# Values estimated by a neural network (not first-principles results)

When Zr3PbMgC2 [P2/m, no. 10] is calculated with ML-r²SCAN, the Young's modulus of elasticity is 162 GPa.